Estimates, from a fitted model

Table. ML-estimated thermal conductivity λ [W/(m K)].
chlorine pentafluoride (C2/c, monoclinic) | 1.1
Cr$_{1.3}$Sn$_{0.7}$CuS$_4$ | 1.4
YbTi$_2$Sb$_2$ | 4.2
GaFe2As (Fm-3m) | 7.9
K$_3$NaRu$_4$O$_{12}$ | 3.3
CdGaSiAs3 | 3.1
SnNF | 13
Na$_7$Mn$_{12}$Sb$_{12}$ | 2.6
HfAg$_{0.9}$Sn$_{0.1}$ | 19
Gd3Ca4Bi4 | 2.0
KBiTe$_2$ | 0.78
Cs$_2$SrO$_2$ | 1.0
Tl5Nb2Te4Cl9 | 0.47
NdTlO$_3$ | 2.5
MgCo2Se4 | 2.7
LuLiSe$_2$ | 2.7
Cd$_2$Si | 7.4
Hg$_3$Si$_2$Te$_6$ | 0.64
NF3 | 2.0
Sb$_3$Os | 6.0
Ba$_2$InGaS$_5$ | 1.0
Hf$_3$Sb$_4$Pd$_3$ | 2.3
KNdS$_4$ | 1.7
tungsten hexaiodide | 0.9